Estimated by a model fitted to DFT

Co₂FeAl(110) (Fm3̄m)/CdGeAs₂(100) (I4̄2d) stack
functional: ML-r2SCAN+rVV10
remark: this method failed a lab check: work of separation
interface separation energy: 2.4 J/m^2

LuS(100) (Fm3̄m)/FePd(001) (P4/mmm) stack
functional: ML-r2SCAN+rVV10
interface separation energy: 2.7 J/m^2

C2/m Ni3Sn4(100) on Pnma LaBO3(101)
functional: ML-r2SCAN+rVV10
remark: this method failed a lab check: work of separation
interface separation energy: 1 J/m^2

YGa₂(101̄1) (P6/mmm)/ScGe(010) (Cmcm) stack
functional: ML-r2SCAN+rVV10
interface separation energy: 1.9 J/m^2

Cr(110) on TiAl-ended Ti3AlC(111) (antiperovskite structure)
functional: ML-r2SCAN+rVV10
remark: this method has passed no lab check, and failed one on pairs that react
work of interfacial separation per unit area: 4.4 J/m^2

Mg₃NF₃(100) (Pm3̄m)/LaOCl(001) (P4/nmm) stack
functional: ML-r2SCAN+rVV10
interface separation energy: 0.5 J/m^2

Fd-3m TiW(100) [bcc (100)] on P4/nmm NaMgAs(001)
functional: ML-r2SCAN+rVV10
remark: this method failed a lab check: work of separation
interface separation energy: 0.8 J/m^2

Sr(101̄1) (P6₃/mmc)/NiB(010) (Cmcm) stack
functional: ML-r2SCAN+rVV10
interface separation energy: 1.9 J/m^2